Values estimated by a neural network for known or invented materials (not simulated directly).

[ML-r2SCAN] Ac4MgIn3 [I4/mmm]: elastic shear modulus = 19.7 GPa
[ML-r²SCAN with HSE06 band edges] 1:2 ordered perovskite barium magnesium niobate, H_i (remark: further charges may be stable): ε(0/+) − Ev = 3.90 eV
[ML-r²SCAN+rVV10] amorphous Ta60W22Ir18 oxide (remark: a learned potential made the glass): Young's modulus (Y) = 72 GPa
[ML-r²SCAN+U] Pr2SrO4 [I4/mmm]: elastic shear modulus = 51 GPa
[ML-r²SCAN+rVV10] Au (100) contact to ML PtS2: unrelaxed separation energy per unit area = 0.85 J m-2
[ML-r²SCAN+rVV10] Li4ZnP2 [I212121]: valence-band hole effective mass = 0.60 m0
[ML-r²SCAN+rVV10] melt-quenched amorphous Ta0.75Al0.25O2.25 (remark: a learned potential made the glass): Young's modulus (Y) = 95 GPa
[ML-r²SCAN+rVV10] amorphous In68Si32 oxide (remark: a learned potential made the glass): energy of formation = -2.20 eV atom⁻¹
[ML-r2SCAN] DyHfN2Cl [P3m1]: r2SCAN electronic dielectric constant = 5.67
[ML-r2SCAN] Mg2SnSiN4 [I-42m], at 300 K: lattice contribution to thermal conductivity in the isotopically pure limit = 56 W m⁻¹ K⁻¹
[ML-r²SCAN+rVV10] BBO (BaB2O4) [R-3], (01-15) slab: VBM depth below vacuum = 5.53 eV
[ML-r²SCAN on a learned potential's paths] Ag2AlSbS4 [P1], Sb migration by the vacancy mechanism, charge: 2, path: the easiest: migration barrier = 0.88 eV
[ML-r2SCAN] YMg2Ni11Ge3N2 [Pm-3m], magnesium–nickel anti-site defect pair, charge: 0: site-exchange energy for two neighboring atoms = 1.21 eV
[an ML model of a dielectric-dependent hybrid with spin–orbit coupling] interface of β-Ga2O3 with β-Ga1.75Al0.25O3, coherently strained to (001)-oriented β-Ga2O3 (remark: this method failed a lab check): valence band lineup (β-Ga2O3 measured from β-Al0.25Ga1.75O3) = 0.00 eV
[ML-r²SCAN+rVV10] C5H3N2S2 [P21]: average electron effective mass = 4.8 m0
[ML-r²SCAN+rVV10 with HSE06 band edges] TmMg (111)/tetragonal HfO2 (001) stack (remark: this method failed a lab check; 4f levels left out): electron injection barrier = 1.21 eV
[ML-r2SCAN] Mg8Rh [I4/mmm], (103) surface: WF = 3.61 eV
[ML-r2SCAN] TaPdRuNi [Pmmm]: plasma frequency ωp = 4.12 eV
[ML-r²SCAN+rVV10] amorphous Te65Zn35 oxide (remark: a learned potential made the glass): energy of formation = -1.24 eV atom⁻¹
[ML-r²SCAN+rVV10 with HSE06 band edges] Ca (100)/InGa3N4 (010) [wurtzite (11-20)] stack (remark: this method failed a lab check): electron injection barrier = 0.44 eV
[ML-r2SCAN] Sc7Fe(AsO4)8 [C2/m]: formation energy from the elements = -2.34 eV atom⁻¹
[ML-r2SCAN] BaSrPoCO6 [R3c]: r2SCAN electronic dielectric constant = 3.97
[ML-r2SCAN] amorphous Sn75Zn20Si5 oxide (remark: a learned potential made the glass): ε(0) = 14.2
[ML-r²SCAN+rVV10] cubic ZnS (110)/BaAg5 (0001) junction (remark: this method failed a lab check): interfacial work of separation = 0.95 J m-2
[ML-r2SCAN] MnCo2Al4 [I4/mmm], (001) slab: WF = 3.66 eV
[ML-r2SCAN] LiBaAl3As4 [P-1] (remark: without LO-TO splitting): highest Γ-point phonon frequency = 408 cm-1
[ML-r2SCAN] Pd2B/Si (100) stack: interfacial energy = 0.11 J m-2
[ML-r2SCAN] Ba6Ga2O8(O2) [I4/m], (301) surface: surface energy = 0.68 J m-2
[ML-r²SCAN+rVV10] ScPd3 (100)/FeAl3 (111) (P42/mnm) junction (remark: this method failed a lab check): interfacial work of separation = 3.82 J m-2
[ML-r²SCAN+rVV10 with HSE06 band edges] Pm-3m KMgF3(100) on P3121 GeO2(10-10): valence band lineup (KMgF3 measured from GeO2) = -0.86 eV
[an ML model of a dielectric-dependent hybrid with spin–orbit coupling] interface of LaSc0.25Al0.75O3 with BiAlO3, coherently strained to (001)-oriented PrScO3 (remark: this method failed a lab check): conduction band lineup (BiAlO3 measured from LaAl0.75Sc0.25O3) = -2.41 eV
[ML-r²SCAN+rVV10 with HSE06 band edges] RbSmSe2 (10-14)/B6As (01-12) heterojunction (remark: 4f levels left out): valence band lineup (RbSmSe2 measured from B6As) = 0.07 eV